Output of a DFT surrogate for possibly hypothetical materials.

With ML-r2SCAN+rVV10, we obtain for monoclinic Sr2RhMn2 [C2/m] a stiffness matrix element C66 of 20.6 GPa.

Calculations on SiAg6Au5 [Immm] with ML-DFT (r2SCAN) yield an imaginary permittivity ε″ at 633 nm of 11.1.